| Compound | Symmetry | Theory | Elastic tensor component C33 [GPa] |
|---|---|---|---|
| As3 Ba3 Bi1 Ge1 In2 | P1, no. 1 | ML-DFT-r2SCAN | 61 |
| WPd3 | P21/m | ML-DFT-r2SCAN | 370 |
| Al3 Mo1 | R3̄m, no. 166 | ML-DFT-r2SCAN | 275 |
| Ga1 In8 Mg3 Pd4 Rh6 | P3m1, no. 156 | ML-DFT-r2SCAN | 197 |
| Bi3 Sc3 Sr2 | P6₃/mmc, no. 194 | ML-r2SCAN+rVV10 | 81 |
| EuBr₃·6H₂O | P2/c, no. 13 | ML-r2SCAN+rVV10 | 37 |
| B3 Cl1 Ir3 Zn1 | P4mm, no. 99 | ML-DFT-r2SCAN | 127 |
| Cr2 O7 Sr1 | P2₁, no. 4 | ML-DFT-r2SCAN | 41 |